Surrogate-model predictions for known or invented materials (not first-principles results)

ML-r2SCAN run on La8RhSb2 (lanthanum rhodium antimonide) in P222 finished: solar absorptance at zero transmittance = 41.9 %
ML-r2SCAN run on Sc4Ti2Te7Rh in C2/m finished: solar absorptance at zero transmittance = 59.8 %
ML-r2SCAN run on Ag4Ga3 intermetallic in R-3 finished: solar absorptance at zero transmittance = 21.0 %
ML-r2SCAN run on Y6Al2N (yttrium aluminum nitride) in Fm-3m finished: solar absorptance at zero transmittance = 45.8 %
ML-r²SCAN+rVV10 run on ZnOTe4 in C2/m finished: solar absorptance at zero transmittance = 39.2 %
ML-r2SCAN run on Zr2Ni2Au intermetallic in R-3c finished: solar absorptance at zero transmittance = 43.4 %
ML-r2SCAN run on Mg5Au6Zn intermetallic in Cmmm finished: solar absorptance at zero transmittance = 15.4 %
ML-r2SCAN run on Y9Ni5Sn10Pt3 intermetallic in P4mm finished: solar absorptance at zero transmittance = 46.2 %
ML-r2SCAN run on ZrMoB2 (zirconium molybdenum boride) in Amm2 finished: solar absorptance at zero transmittance = 43.4 %
ML-r2SCAN run on Hf3VIr2 in P4/mmm finished: solar absorptance at zero transmittance = 43.4 %
ML-r2SCAN run on Mg3Sc5Co6Sn2Rh3 in I4/mmm finished: solar absorptance at zero transmittance = 45.8 %
ML-r2SCAN run on BaNi3Se4 (barium nickel selenide) in Pc finished: solar absorptance at zero transmittance = 56.2 %
ML-r2SCAN run on NbPtAl2 intermetallic in P4/mmm finished: solar absorptance at zero transmittance = 42.8 %
ML-r2SCAN run on V2Co3Pt3 intermetallic in I41/amd finished: solar absorptance at zero transmittance = 33.9 %
ML-r2SCAN run on Ti3In8IrRh12 intermetallic in P4/mmm finished: solar absorptance at zero transmittance = 42.9 %
ML-r²SCAN+rVV10 run on TlEr3Te2 (thallium erbium telluride) in P3m1 finished: solar absorptance at zero transmittance = 55.8 %
ML-r2SCAN run on vanadium monoboride in Pm-3m finished: solar absorptance at zero transmittance = 42.7 %
ML-r2SCAN run on TaSiMoMn in F-43m finished: solar absorptance at zero transmittance = 44.0 %
ML-r2SCAN run on La2SbSi2 in C2/m finished: solar absorptance at zero transmittance = 47.1 %
ML-r²SCAN+rVV10 run on Y2SnAs in R-3m finished: solar absorptance at zero transmittance = 53.2 %
ML-r2SCAN run on Ta2V4Mo intermetallic in R-3m finished: solar absorptance at zero transmittance = 37.8 %
ML-r2SCAN run on Sm3Eu2Se2 (samarium europium selenide) in R-3m finished: solar absorptance at zero transmittance = 53.2 %
ML-r2SCAN run on Sc2V6Ga3GeIr3 in Pm-3 finished: solar absorptance at zero transmittance = 42.8 %
ML-r2SCAN run on IrPd7In5 intermetallic in Imm2 finished: solar absorptance at zero transmittance = 37.2 %